Task: estimate the ML-DFT-r2SCAN result for MgSc2Ga8Cu5 in P-4m2, no. 115.
Answer: interband contribution to ε2 at 1.25 eV 30.0

Q: What does ML-r2SCAN shifted to the HSE06 gap give for Ca6Sr5Al2Si11O36 in P1?
A: The long-wavelength refractive index is 1.65.